# ML estimates for real and hypothetical materials (not first-principles results)

With ML-r2SCAN, we obtain for tetragonal InPd6AlTe (P4/mmm, tetragonal) a modulus of rigidity (G) of 49 GPa.
With ML-r2SCAN, we obtain for cubic AmY2NaO6 (Fm-3m, cubic) a formation enthalpy of -3.06 eV/atom.
With ML-r2SCAN, we obtain for a neutral vacant K site (Va_{K}) in hexagonal MgK6Te4 (P6_3mc, hexagonal) (K-rich chemical potentials) a ΔEf of 2.54 eV.
With ML-r2SCAN, we obtain for a (1-20) slab of triclinic Cs3P4OCl6F7 (P1, triclinic) an E_surf of 0.05 J/m2.
Calculations on the Au–Pd exchange defect in orthorhombic AuPd2Mg8 (Immm, orthorhombic) (charge: 0) with ML-r2SCAN yield an energy cost of swapping two nearby atoms of 0.09 eV.
With ML-PBEsol, we obtain for tetragonal SnAlY2 (I4/mmm, tetragonal) an incompressibility of 67 GPa.
Calculations on a (100) slab of cubic MgCo3N (Pm-3m, cubic) with ML-r2SCAN yield a H adsorption energy (r2SCAN) of -0.70 eV.
With ML-r2SCAN, we obtain for amorphous SiO2/HfO2 with an oxide layer of 75% Zr and 25% Gd (remark: a learned potential made the glass; this method failed a lab check; the HfO2 is largely crystalline) a ΔVT of -0.167 V.
With ML-r2SCAN, we obtain for orthorhombic AgRb2As (Cmcm, orthorhombic) a mean κ_lat at room temperature with no phonon–isotope scattering (r2SCAN phonon BTE) of 0.90 W m-1 K-1.
Calculations on tetragonal RhGaO4 (I4_1md, tetragonal) with ML-r2SCAN yield a formation enthalpy of -1.27 eV/atom.
Calculations on trigonal Fe2Ca2Sr3O5S2 (P3, trigonal) with ML-r2SCAN and PBEsol+U yield an ε(0) of 15.2.
Calculations on monoclinic rubidium niobate (Cm, monoclinic) with ML-HSE06 yield an estimated bandgap of 4.01 eV.
Calculations on the (112) surface of Mo3B4 (Immm) with ML-RPBE yield a ΔE_CO* (RPBE) of -1.20 eV.
With ML-r2SCAN+rVV10, we obtain for Rh(001) on In2O3(01−12) (corundum structure) (remark: this method failed a lab check) a reversible work per unit area to separate the interface into two free surfaces of 2.25 J/m2.
Calculations on InAs0.375P0.625/Al0.5Ga0.5As0.8125Sb0.1875 on InAs(001) with ML-HSE06 + spin-orbit coupling (remark: this method failed a lab check) yield a valence band discontinuity ΔEv (positive if higher in the first layer) of -0.33 eV.
With ML-r2SCAN, we obtain for monoclinic OsCe2SrK4S2O8 (P2_1/c, monoclinic) a hole mass of 11.2 m0.
With ML-r2SCAN with HSE06 band edges, we obtain for a ZrGa/3C-SiC(110) Schottky junction (remark: this method failed a lab check) an n-SBH of 0.59 eV.
Calculations on Ca dissolved in Cu at 500 K with ML-r2SCAN yield a segregation free energy at grain boundaries (ΔF_seg) of -1.39 eV.
With ML-HSE06, we obtain for PbHo2Te4 (P2/m) a hole mass of 0.38 m0.
With ML-PBEsol + spin-orbit coupling, we obtain for tetragonal NbScHfGe3 (P4/nmm, tetragonal) a ρ(300 K) of 43.6 μΩ cm.
Calculations on orthorhombic Fe6MoSi6 (Immm, orthorhombic) with ML-r2SCAN yield a formation enthalpy of -0.26 eV/atom.
With ML-r2SCAN+rVV10 with HSE06 band edges, we obtain for the MgSe(100)/K2S3(010) heterojunction a valence band discontinuity ΔEv (positive if higher in the film) of 0.22 eV.
Calculations on Mg14LiLuO16 (P4/mmm) with ML-r2SCAN+U yield a modulus of rigidity (G) of 125 GPa.
Calculations on PtIn2 on GaN(0001) with ML-r2SCAN with HSE06 band edges (remark: this method failed a lab check) yield an n-SBH of 0.93 eV.
With ML-r2SCAN with HSE06 band edges, we obtain for a Th interstitial (Th_{i}) in cubic ThBa6O8 (Fm-3m, cubic) (growth conditions most conducive to defect formation) (remark: further charges may be stable) a midgap formation energy of -2.13 eV.
Calculations on monoclinic Ir2SiMo3 (P2/c, monoclinic) with ML-r2SCAN yield a ρ(300 K) of 49 μΩ cm.
Calculations on the (110) surface of Sr2InWO5N (Cmc21) with ML-r2SCAN yield a valence band maximum below the vacuum level of 5.31 eV.
Calculations on a (102) slab of tetragonal In2CdSiP4 (I-42m, tetragonal) with ML-r2SCAN yield a valence band maximum below the vacuum level of 5.55 eV.
Calculations on the Ta2AlC(0001)/cubic ZnS(100) contact, fit 2 with ML-r2SCAN+rVV10 with HSE06 band edges (remark: this method failed a lab check) yield an n-SBH of 1.63 eV.
Calculations on amorphous 31.2Nb2O5·52.8TiO2·7.6Ta2O5·8.3BaO with ML-r2SCAN+rVV10 (remark: a learned potential made the glass) yield a Young's modulus of 85 GPa.
Calculations on monoclinic ZnCd2Hg2Se5 (Cm, monoclinic) with ML-HSE06 yield an estimated bandgap of 0.81 eV.
Calculations on hexagonal Zn5Au3La (P6_3/m, hexagonal) with ML-r2SCAN yield an incompressibility of 98 GPa.